These calculated values have been blurred a little, so none is exact

- baddeleyite-type hafnium oxide, In_Hf–N_O: approximate hybrid DFT (HSE06) transition level above valence band (+1/-2) 2.37 eV
- alpha-quartz silica, C_Si–Hf_Si: approximate hybrid DFT (HSE06) (remark: C_Si–Hf_Si can rearrange into a lower defect) transition level above valence band (+1/0) 0.76 eV
- alpha-alumina (#167), C_O–Cl_O: approximate hybrid DFT (HSE06) transition level above valence band (+1/0) 3.36 eV
- aluminum nitride (AlN), C_N–Si_Al: approximate hybrid DFT (HSE06) transition level above valence band (+1/0) 1.21 eV